ML estimates for materials that may not exist (not calculations).

Crystal & Theory & VBM of the film relative to the substrate [eV] \\
\hline
Pm-3m LaAlO3(110) on R3c LiNbO3(11-20) & ML-r2SCAN+rVV10 with HSE06 band edges & 0.73 \\